These calculated values have been blurred a little, so none is exact

At the approximate HSE06 level, a Sc substitutional on Zr paired with a Nb substitutional on Zr (ScZr–NbZr) in m-ZrO$_{2}$ shows a pairing energy ((Nb$_{Zr}$–Sc$_{Zr}$)$^{2-}$ from Nb$_{Zr}^{-}$ + Sc$_{Zr}^{-}$, positive = bound) of -0.14 eV.
According to approximate HSE06, a C substitutional on N paired with a C substitutional on N (CN–CN) in sinoite (Si$_{2}$N$_{2}$O) has a pairing energy ((C$_{N}$–C$_{N}$)$^{2+}$ from C$_{N}^{+}$ + C$_{N}^{+}$, positive = bound) of 0.98 eV.
According to approximate HSE06, a S substitutional on N paired with a C substitutional on N (SN–CN) in wurtzite GaN has a pairing energy ((C$_{N}$–S$_{N}$)$^{+}$ from C$_{N}^{0}$ + S$_{N}^{+}$, positive = bound) of 0.33 eV.
According to approximate HSE06, a Ta substitutional on W paired with an O substitutional on Se (TaW–OSe) in 2H-WSe$_{2}$ has a pairing energy (Fermi level at the conduction band minimum, positive = bound) of 0.11 eV.
According to approximate HSE06, Ca on Al's site next to Zr on Al's site in alpha-Al2O3 (R-3c) has a pairing energy ((Ca$_{Al}$–Zr$_{Al}$)$^{2-}$ from Ca$_{Al}^{-}$ + Zr$_{Al}^{-}$, positive = bound) of -0.5 eV.
At the approximate HSE06 level, Mg on Hf's site next to S on O's site in monoclinic HfO2 (P21/c) shows a pairing energy ((Mg$_{Hf}$–S$_{O}$)$^{2-}$ from Mg$_{Hf}^{2-}$ + S$_{O}^{0}$, positive = bound) of 0.84 eV.
According to approximate HSE06, a Hf monovacancy paired with a P substitutional on Si (VHf–PSi) in HfSiO$_{4}$ (I4$_{1}$/amd, tetragonal) (remark: P_Si–v_Hf(-5) may not be converged; P_Si–v_Hf can rearrange into a lower defect; v_Hf(-4) may not be converged) has a pairing energy ((P$_{Si}$–V$_{Hf}$)$^{5-}$ from P$_{Si}^{-}$ + V$_{Hf}^{4-}$, positive = bound) of 0.05 eV.
At the approximate HSE06 level, Al on Si's site next to Ga on Si's site in diamond cubic Si (Fd-3m) shows a pairing energy ((Al$_{Si}$–Ga$_{Si}$)$^{-}$ from Al$_{Si}^{-}$ + Ga$_{Si}^{-}$ + h⁺, positive = bound) of 0.09 eV.
According to approximate HSE06, H at an interstitial site paired with H at an interstitial site (H$_{i}$–H$_{i}$) in zinc-blende CdTe (F-43m, cubic) has a pairing energy ((H$_{i}$–H$_{i}$)$^{0}$ from H$_{i}^{-}$ + H$_{i}^{+}$, positive = bound) of 3.03 eV.
At the approximate HSE06 level, a N substitutional on S paired with a Mo substitutional on W (NS–MoW) in 2H-WS$_{2}$ (P6$_{3}$/mmc, hexagonal) shows a pairing energy ((Mo$_{W}$–N$_{S}$)$^{-}$ from Mo$_{W}^{0}$ + N$_{S}^{-}$, positive = bound) of 0 eV.
At the approximate HSE06 level, F on O's site next to interstitial H in α-quartz GeO2 (P3121) (remark: the host may rearrange around H_i(-1)) shows a pairing energy (Fermi level at the conduction band minimum, positive = bound) of -0.29 eV.
At the approximate HSE06 level, a substitutional S atom paired with a substitutional Bi atom (SGe–BiGe) in diamond-cubic Ge (Fd-3m, cubic) shows a pairing energy ((Bi$_{Ge}$–S$_{Ge}$)$^{+}$ from Bi$_{Ge}^{+}$ + S$_{Ge}^{0}$, positive = bound) of 1.2 eV.
According to approximate HSE06, a Ti substitutional on Si paired with a F substitutional on C (TiSi–FC) in 4H-SiC has a pairing energy ((F$_{C}$–Ti$_{Si}$)$^{0}$ from F$_{C}^{0}$ + Ti$_{Si}^{0}$, positive = bound) of 1.93 eV.
At the approximate HSE06 level, C on N's site next to Hf on Al's site in wurtzite AlN (P63mc) shows a pairing energy ((C$_{N}$–Hf$_{Al}$)$^{0}$ from C$_{N}^{-}$ + Hf$_{Al}^{+}$, positive = bound) of 1.12 eV.
At the approximate HSE06 level, H at an interstitial site paired with H at an interstitial site (H$_{i}$–H$_{i}$) in cubic Sc$_{2}$O$_{3}$ (Ia-3, cubic) shows a pairing energy (Fermi level at the host's own trapped hole's level, positive = bound) of -0.47 eV.
According to approximate HSE06, H at an interstitial site paired with an O monovacancy (H$_{i}$–V$_{O}$) in wurtzite ZnO (P6$_{3}$mc, hexagonal) (remark: the atom fills the vacancy) has a pairing energy ((V$_{O}$–H$_{i}$)$^{+}$ from V$_{O}^{0}$ + H$_{i}^{+}$, positive = bound) of 0.5 eV.